ML estimates for real and hypothetical materials (not calculations):

Calculations on La₂O₂(O₂) (C2/m, no. 12) with ML-DFT (r2SCAN) yield a m_h* of 2.54 mₑ.
With ML-r²SCAN+U, we obtain for Cs₂CrBr₅·4H₂O (C2/c, no. 15) a m_h* of 8.3 mₑ.
Calculations on Ca₂ReHRuO₁₀ (P2₁2₁2, no. 18) with ML-DFT (r2SCAN) yield a m_h* of 16.1 mₑ.
With ML-r²SCAN+rVV10, we obtain for Zn₂Be₃Te₅ (P2₁, no. 4) a m_h* of 0.52 mₑ.